| formula | theory | remark | W_sep [J/m2] |
|---|---|---|---|
| cubic LaNi₂(111) grown on rhombohedral InGaZnO₄(11-20) | ML-r2SCAN+rVV10 | this method failed a lab check | 2.69 |
| R-3m YOF(0001) on Fd-3m C(110), fit 2 | ML-r2SCAN+rVV10 | this method failed a lab check | 0.35 |